Estimates, from a fitted model

ML-estimated band gap energy [electronvolts]
yttrium bismuth vanadium oxide Y$_{0.13}$Bi$_{0.87}$VO$_4$: 2.67
Ba0.97CoNd2S5Zn0.03 (I4/mcm): 1.51
rubidium zirconium bromide Rb$_2$ZrBr$_6$: 3.41
Mo$_{0.7}$W$_{0.3}$S$_{0.62}$Se$_{1.38}$: 1.66
SbBrCl$_8$: 2.44
yttrium aluminum nitride Y$_{0.3}$Al$_{0.7}$N: 4.10
SrHgH$_{16}$Br$_{3.6}$Cl$_{0.4}$O$_8$: 4.01
Sn$_{0.96}$Zn$_{0.01}$W$_{0.009}$Mo$_{0.021}$O$_2$: 3.84